AuZr in contact with SiO2
functional: ML-DFT-r2SCAN
remark: a learned potential made the glass; this method failed a lab check
Φm,eff: 3.94 eV

crystalline Ta3YN4 in contact with HfO2
functional: ML-DFT-r2SCAN
remark: a learned potential made the glass; this method failed a lab check
Φm,eff: 3.72 eV

crystalline OsTa on amorphous Al2O3
functional: ML-DFT-r2SCAN
remark: a learned potential made the glass; this method failed a lab check
Φm,eff: 4.34 eV

largely disordered IrLu on amorphous HfO2
functional: ML-DFT-r2SCAN
remark: a learned potential made the glass; this method failed a lab check
Φm,eff: 3.60 eV

Ni3Be on amorphous Al2O3
functional: ML-DFT-r2SCAN
remark: a learned potential made the glass; this method failed a lab check
Φm,eff: 4.46 eV

Al3Cd in contact with HfSiO4
functional: ML-DFT-r2SCAN
remark: a learned potential made the glass; this method failed a lab check
Φm,eff: 3.88 eV

crystalline Hf3WC4 in contact with Al2O3, interfacial oxygen 2 nm⁻²
functional: ML-DFT-r2SCAN
remark: a learned potential made the glass; this method failed a lab check
Φm,eff: 4.93 eV

CrNb in contact with HfO2, interfacial oxygen 7 nm⁻²
functional: ML-DFT-r2SCAN
remark: a learned potential made the glass; this method failed a lab check
Φm,eff: 4.25 eV

Ga3Al on amorphous SiO2
functional: ML-DFT-r2SCAN
remark: a learned potential made the glass; this method failed a lab check
Φm,eff: 4.11 eV

crystalline Ti3HfC4 in contact with HfO2
functional: ML-DFT-r2SCAN
remark: a learned potential made the glass; this method failed a lab check
Φm,eff: 4.77 eV

Zr3Au in contact with ZrO2
functional: ML-DFT-r2SCAN
remark: a learned potential made the glass; this method failed a lab check
Φm,eff: 3.72 eV

crystalline RuN in contact with HfO2, interfacial oxygen 7 nm⁻²
functional: ML-DFT-r2SCAN
remark: a learned potential made the glass; this method failed a lab check
Φm,eff: 5.63 eV

Ba3Mo on amorphous SiO2
functional: ML-DFT-r2SCAN
remark: a learned potential made the glass; this method failed a lab check
Φm,eff: 2.82 eV

Bi3Sr in contact with HfO2, interfacial oxygen 2 nm⁻²
functional: ML-DFT-r2SCAN
remark: a learned potential made the glass; this method failed a lab check
Φm,eff: 4.06 eV

Hf3Re on amorphous Al2O3 with 7 O/nm² between them
functional: ML-DFT-r2SCAN
remark: a learned potential made the glass; this method failed a lab check
Φm,eff: 3.45 eV

OsSi in contact with ZrO2
functional: ML-DFT-r2SCAN
remark: a learned potential made the glass; this method failed a lab check
Φm,eff: 4.07 eV

crystalline NbZrN2 in contact with ZrO2
functional: ML-DFT-r2SCAN
remark: a learned potential made the glass; this method failed a lab check
Φm,eff: 3.52 eV

crystalline ScBaN2 in contact with Al2O3, interfacial oxygen 4.5 nm⁻²
functional: ML-DFT-r2SCAN
remark: a learned potential made the glass; this method failed a lab check
Φm,eff: 3.79 eV

largely disordered BeTa in contact with Al2O3
functional: ML-DFT-r2SCAN
remark: a learned potential made the glass; this method failed a lab check
Φm,eff: 3.82 eV

ScNb in contact with ZrO2
functional: ML-DFT-r2SCAN
remark: a learned potential made the glass; this method failed a lab check
Φm,eff: 3.62 eV

Y3Ta in contact with HfO2
functional: ML-DFT-r2SCAN
remark: a learned potential made the glass; this method failed a lab check
Φm,eff: 3.29 eV

IrNi in contact with ZrO2
functional: ML-DFT-r2SCAN
remark: a learned potential made the glass; this method failed a lab check
Φm,eff: 4.63 eV

largely disordered Pt3Zr in contact with ZrO2, interfacial oxygen 4.5 nm⁻²
functional: ML-DFT-r2SCAN
remark: a learned potential made the glass; this method failed a lab check
Φm,eff: 4.67 eV